# Approximate values from a learned model for materials that may not exist (not simulated directly)

an ML model of a learned potential predicts that amorphous Sb69Y17Ta14 oxide has a density of 5.0 g cm⁻³.

ML-r2SCAN+U gives CsMgF₃ in #12 (T/K = 300) an isotopically pure lattice thermal conductivity of 2.0 W/m·K.

ML-HSE06 on a learned potential's paths predicts that As vacancy diffusion in ordered K₀.₅Li₀.₅ZnAs in #164 (ion charge: -3, path: the easiest) has a migration barrier of 1.3 eV.

ML-r2SCAN+rVV10 gives Zn4Li2AgH3 in I4mm an E_form of -0.1 eV atom⁻¹.

ML-r2SCAN+rVV10 predicts that Te₂GeSb₄ in #115 has a bulk modulus of 34 GPa.

ML-DFT-r2SCAN gives HoSc₆CdCu₅₁Pd in #200 an intrinsic resistivity at 300 K of 19 uOhm cm.

ML-r2SCAN+rVV10 with HSE06 band edges gives Sb vacancy in In2GaSb3 in I-4m2 (in the growth that favours it most) (remark: further charges may be stable) a formation energy (E_F = E_g/2) of 1.9 eV.

ML-HSE06 + SOC predicts that In0.0625Al0.9375As0.5P0.5/GaAs on GaAs(110) (remark: this method failed a lab check) has a ΔE_v (In₀.₀₆₂₅Al₀.₉₃₇₅As₀.₅P₀.₅ relative to GaAs) of -0.7 eV.

ML-r2SCAN+rVV10 predicts that amorphous H59C19Si13O9 at 2.083 g/cm³ (remark: a learned potential made the glass) has a Young modulus of 83 GPa.

ML-r2SCAN with HSE06 band edges predicts that an AuIn₂/CdS(101̄0) Schottky contact (remark: this method failed a lab check) has an n-SBH of 0.2 eV.

ML-r2SCAN+rVV10 gives EuTa₃In₂Cl₁₂ in #162 a valence-band hole effective mass of 4 m_e.

ML-DFT-r2SCAN gives BaCO₃ in #59 a high-frequency dielectric constant ε_∞ (r2SCAN) of 3.0.

ML-DFT-r2SCAN predicts that HfCu5Al7 in Imm2 has a ħω_p of 4.3 eV.

ML-DFT-r2SCAN gives InS₂NO₈ in #12 an estimated bandgap of 2.7 eV.

ML-DFT-HSE06 predicts that NaBeP in #129 has an estimated bandgap of 2.2 eV.

ML-DFT-r2SCAN gives PdTi₂O₆ in #15 an estimated bandgap of 1.1 eV.

ML-DFT-HSE06 predicts that the Tl vacancy in TlLaSe₂ in #227 (remark: further charges may be stable) has an E(0/-) - E_VBM of 0.0 eV.

ML-DFT-r2SCAN predicts that Ta₁₁Al₄ in #136 has a bulk modulus of 191 GPa.

ML-RPBE predicts that a (0 1 1)-oriented DyTiAu₁₁ surface in #44 has a COOH adsorption energy using the revised PBE functional of Hammer, Hansen and Nørskov of -0.7 eV.

ML-DFT-HSE06 gives Cd₂CO₄ in #70 a high-frequency dielectric constant of 3.4.

ML-DFT-r2SCAN predicts that palladium in iridium at 600 K has a ΔG_seg (bulk → GB) of -0.3 eV.

ML-r2SCAN+rVV10 predicts that Ba₄Mg₅Te₄S₅ in #21 has an elastic shear modulus of 21 GPa.

an ML model of the study of adsorption in HSE06+D4 (starting from r2SCAN+rVV10's structures) gives the (100) surface of K16Nb7RhSe7Br40 in I4mm a H adsorption energy (HSE06+D4) of -0.2 eV.

ML-r2SCAN+rVV10 gives a film of Tl(0001) on TeO₂(100) (paratellurite type) (remark: this method failed a lab check) an ideal work of separation (W_sep) of 0.4 J/m².